Machine-learning estimates, not calculations

fcc Al(100)/CsCl-type ThTe(110) stack / surrogate r2SCAN+rVV10 / ideal work of separation: 1.7 J/m2
Fd-3m TiW(110) [bcc (110)] on P4/mmm TaRu(111) / surrogate r2SCAN+rVV10 / ideal work of separation: 5 J/m2
Fd-3m LaNi2(110) on Pm-3m YB6(110) / surrogate r2SCAN+rVV10 / ideal work of separation: 3.6 J/m2
monoclinic LaTaO4(100)/rock-salt KF(100) stack / surrogate r2SCAN+rVV10 / ideal work of separation: 0.8 J/m2